These calculated values have been blurred a little, so none is exact.

Approximate PBE0 E(2-/3-) - E_VBM for a nitrogen–silicon divacancy (V_{N}–V_{Si}) in sinoite (Si2N2O) (remark: v_N–v_Si(-2) can rearrange into a lower defect; v_N–v_Si(-3) can rearrange into a lower defect; v_N–v_Si(-3) may not be converged; v_N–v_Si can rearrange into a lower defect): 3.7 eV.
With approximate PBE0, the E(1-/2-) - E_VBM for an Al–Li defect pair (Al_{Ga}–Li_{Ga}) in beta-Ga2O3 (C2/m, No. 12) is 1.79 eV.
If approximate r2SCAN is used for an Al–O defect pair (Al_{Si}–O_{N}) in sinoite (Si2N2O) (remark: the host may rearrange around Al_Si–O_N(-2)), the resulting E(0/2-) - E_VBM is about 4.82 eV.
For Cl on C's site next to interstitial F in 4H-SiC (P63mc) (remark: at or just beyond a band edge in HSE06), the E(1-/2-) - E_VBM expected from approximate HSE06 is 2.8 eV.
The short answer is that the approximate PBE0 E(1+/1-) - E_VBM for a Ta–O defect pair (Ta_{Hf}–O_{i}) in monoclinic ordered Hf0.5Zr0.5O2 (Pc, No. 7, ordered alloy structure) is 2.3 eV.
As for Ge on Al's site next to Hf on Al's site in wurtzite AlN (P63mc), the acceptor ionization energy (0/1-) with approximate PBE0 comes out at 5.57 eV.
The approximate r2SCAN functional places the acceptor ionization energy (0/1-) for Hf on Zr's site next to La on Zr's site in monoclinic ZrO2 (P21/c) at -0.01 eV.
For the E(2-/4-) - E_VBM of a La–W defect pair (La_{Hf}–W_{Hf}) in monoclinic HfO2 (remark: some electrons of La_Hf–W_Hf(-4) may be the host's own), approximate HSE06 yields about 5.25 eV.
As for a C–vacancy defect pair (C_{N}–V_{N}) in wurtzite AlN (remark: at or just beyond a band edge in HSE06), the E(2-/3-) - E_VBM with approximate r2SCAN comes out at about 5.08 eV.
We consider a Ca–O defect pair (Ca_{Al}–O_{N}) in wurtzite AlN, for which the approximate HSE06 E(1+/0) - E_VBM is 0.36 eV.
[approximate r2SCAN] The E(1-/2-) - E_VBM for a Si–Y defect pair (Si_{Hf}–Y_{Hf}) in hafnon (HfSiO4) is 3.6 eV.
The approximate HSE06 result for the E(0/2-) - E_VBM of a N–N defect pair (N_{O}–N_{O}) in tetragonal HfSiO4 (I41/amd, No. 141) is about 3.23 eV.
The E(0/2-) - E_VBM for a F–H defect pair (F_{O}–H_{i}) in theta-Al2O3, according to approximate r2SCAN, is 6.1 eV.
This section concerns interstitial H next to interstitial H in hexagonal La2O3 (P-3m1), whose E(0/2-) - E_VBM in approximate PBE0 is 3.77 eV.
